Learned estimates of DFT results for known or invented materials (not first-principles results).

formula  method  unrelaxed work of adhesion [J/m²]
1L SnS on an IrO2(110) electrode  ML-r2SCAN+rVV10  2.58
monolayer BiOI on W(111)  ML-r2SCAN+rVV10  0.90
1L PtSe2 on an As(01-12) electrode  ML-r2SCAN+rVV10  0.37
1L TiS3 on a Td-WTe2 electrode  ML-r2SCAN+rVV10  0.30
1L TiS3 on a TiN(110) electrode  ML-r2SCAN+rVV10  2.75
1L MoTe2 on a Fe(110) electrode  ML-r2SCAN+rVV10  1.43
1L arsenene on a Ru(11-20) electrode  ML-r2SCAN+rVV10  4.71
1L PtSe2 on an Y(0001) electrode  ML-r2SCAN+rVV10  3.20
monolayer WS2 on In(001)  ML-r2SCAN+rVV10  0.38
1L WS2 on a Ru(10-11) electrode  ML-r2SCAN+rVV10  1.58
1L ZrS3 on an Au(110) electrode  ML-r2SCAN+rVV10  0.71
monolayer WSi2N4 on As(0001)  ML-r2SCAN+rVV10  0.27
1L Bi2Te3 on a Td-WTe2 electrode  ML-r2SCAN+rVV10  0.25
1L InSe on a W(111) electrode  ML-r2SCAN+rVV10  4.38
1L MoSSe (Se side down) on a Sb(01-12) electrode  ML-r2SCAN+rVV10  0.36
1L BiOCl on a Ni(100) electrode  ML-r2SCAN+rVV10  0.72